triclinic neodymium aluminate (#2) was studied in ML-hybrid DFT (HSE06), where its optical reflectivity at photon energies below Eg equals 0.089.
AgPbSbTe3 (P3m1) was studied in ML-hybrid DFT (HSE06), where its optical reflectivity at photon energies below Eg equals 0.446.
Within ML-hybrid DFT (HSE06), monoclinic rubidium carbonate (#14) is found to have an optical reflectivity at photon energies below Eg of 0.0409.
trigonal GaGeSbS (#156) was studied in ML-hybrid DFT (HSE06), where its optical reflectivity at photon energies below Eg equals 0.264.